Surrogate-model predictions

Q: What does estimated r2SCAN+rVV10 give for TiAl₃(001) [I4/mmm] on Ta₂Te₃(20-1) [C2/m]?
A: The work per unit area to separate the interface into two free surfaces is 1.14 J m-2.

Task: estimate the estimated r2SCAN+rVV10 result for Pmmn Cu3Al(021) on P63mc CuI(10-10) (remark: this method failed a lab check: work of separation).
Answer: work per unit area to separate the interface into two free surfaces 1.07 J m-2

Task: estimate the estimated r2SCAN+rVV10 result for R-3m NiCl2(0001) on I4/mmm SnF4(001).
Answer: work per unit area to separate the interface into two free surfaces 0.14 J m-2

Q: What does estimated r2SCAN+rVV10 give for CoB(001) [Pnma] on SiTe₂(01-11) [P-3m1]?
A: The work per unit area to separate the interface into two free surfaces is 2.48 J m-2.

Q: What does estimated r2SCAN+rVV10 give for Ta₂GaC(0001) [P6₃/mmc] on Co₂Al₉(101) [P2₁/c]?
A: The work per unit area to separate the interface into two free surfaces is 4.46 J m-2.

Q: What does estimated r2SCAN+rVV10 give for Ta₂Si(101) [I4/mcm] on Si(100) [Fd-3m] (remark: this method failed a lab check: work of separation)?
A: The work per unit area to separate the interface into two free surfaces is 3.44 J m-2.

Q: What does estimated r2SCAN+rVV10 give for ZrPtGe(001) [Pnma] on PrBr₃(10-10) [P6₃/m] (remark: this method failed a lab check: work of separation)?
A: The work per unit area to separate the interface into two free surfaces is 0.57 J m-2.

Task: estimate the estimated r2SCAN+rVV10 result for HgF₂(100) [Fm-3m] on Cu₂CdSiTe₄(001) [I-42m].
Answer: work per unit area to separate the interface into two free surfaces 0.65 J m-2

Q: What does estimated r2SCAN+rVV10 give for Ir₂P(100) [Fm-3m] on ScPO₄(110) [I4₁/amd] (remark: this method failed a lab check: work of separation)?
A: The work per unit area to separate the interface into two free surfaces is 1.02 J m-2.

Q: What does estimated r2SCAN+rVV10 give for I41/amd Mo2N(101) on P42/mnm CrO2(110)?
A: The work per unit area to separate the interface into two free surfaces is 3.55 J m-2.

Task: estimate the estimated r2SCAN+rVV10 result for Pt(100) [Fm-3m] on Ti₂GaC(0001) [P6₃/mmc].
Answer: work per unit area to separate the interface into two free surfaces 6.89 J m-2

Q: What does estimated r2SCAN+rVV10 give for Na₂PtO₂(001) [Immm] on CaP(10-10) [P-62m]?
A: The work per unit area to separate the interface into two free surfaces is 1.09 J m-2.